{"compound": "SrAgAl2", "space_group": "Cmcm", "method": "ML-DFT (r2SCAN)", "remark": "probably metallic, and in good metals electrons carry most of the heat", "κ_min [W m⁻¹ K⁻¹]": 0.672}